Surrogate-model predictions

surrogate r²SCAN+rVV10 predicts that a Pd5B2(100) [C2/c]/LaGaO3(100) [Pnma] junction (remark: this method failed a lab check: work of separation) has a work of separation of 1.3 J/m².